Estimates, from a fitted model

For each compound: ML-estimated melting point [K]; ML-estimated Debye temperature Θ_D [K]; ML-estimated linear thermal expansion coefficient [ppm/K]; ML-estimated formation enthalpy [eV/atom]
Cr4Ga5Se is 1200 347 15.0 -0.26
Ba5Ga3 is 900 134 21.6 -0.37
Na2SCl6 is 590 206 36.6 -1.0
LiAg2Sb is 960 177 26.0 -0.25
zinc chromate is 1100 435 10.3 -1.7
ZrSi3 is 1700 592 10.1 -0.56
NaH3F4 is 330 306 31.5 -2.0
Mo1.854Cr0.206Se3 is 1400 245 11.5 -0.63
Rb2I6Se is 690 109 43.2 -0.72
TlBa is 1100 132 22.1 -0.51
B18H10S2 is 750 502 20.3 -0.18
La3Cu2Sb6P is 1400 250 14.2 -0.8
BaN3 is 1000 237 22.7 -0.35
CuZn3 is 890 332 21.7 -0.12
Bi5S3Te3Tl4 is 800 141 18.2 -0.26
Rb3MnBr5 is 770 139 34.3 -1.8
CsFe2Sb3 is 1100 200 20.6 -0.21
TlH is 380 107 32.8 0.23
Pr26Co8In9 is 970 179 13.2 -0.36
LaZn2GaSe4 is 1300 234 13.5 -1.2
K2NaAlCl6 is 800 259 34.3 -2.2
MgLa2O4 is 2200 452 12.0 -3.5
CuTb(PSe3)2 is 1100 182 13.2 -0.70
KCaSc2F9 is 1200 418 12.4 -4.1
CaSc2F8 is 1300 468 8.8 -4.2
TaNi2Bi is 1400 193 11.4 -0.19
Pd4Ta is 1800 300 9.9 -0.37
Rb8Se9S5 is 650 151 33.0 -0.9
cadmium peroxide is 1300 370 11.5 -0.8
Ge3Au is 690 220 13.0 0.04
Ga2Pb3F12 is 940 255 17.5 -2.6
BrErO [R-3m] is 1700 227 15.8 -3.3